Approximate values from a learned model for possibly hypothetical materials.

ML-r2SCAN+rVV10 with HSE06 band edges run on Mg2Si(111) with a KCl(100) overlayer finished: valence band step from Mg2Si to KCl = -5.31 eV
ML-r2SCAN+rVV10 with HSE06 band edges run on SrTiO3(110) with a CuBSe2(101) overlayer finished: valence band step from SrTiO3 to CuBSe2 = 2.56 eV
ML-r2SCAN+rVV10 with HSE06 band edges run on F-43m GaN(110) on Fm-3m BaF2(110) finished: valence band step from BaF2 to GaN = 4.09 eV
ML-r2SCAN+rVV10 with HSE06 band edges run on SrS(100) with a SiC2N4(111) overlayer finished: valence band step from SrS to SiC2N4 = -1.03 eV
ML-r2SCAN+rVV10 with HSE06 band edges run on MoSe2(0001) with a BaMg2Bi2(0001) overlayer finished: valence band step from MoSe2 to BaMg2Bi2 = 1.46 eV
ML-r2SCAN+rVV10 with HSE06 band edges run on P63/mmc BN(0001) on I4/mmm KrF2(112) finished: valence band step from KrF2 to BN = 3.08 eV
ML-r2SCAN+rVV10 with HSE06 band edges run on C2/c NdB3O6(10-1) on F-43m AlAs(100) (remark: 4f levels left out) finished: valence band step from AlAs to NdB3O6 = -3.70 eV
ML-r2SCAN+rVV10 with HSE06 band edges run on Pnnm FeSe2(101) on Pnma LaFeO3(100) finished: valence band step from LaFeO3 to FeSe2 = 1.81 eV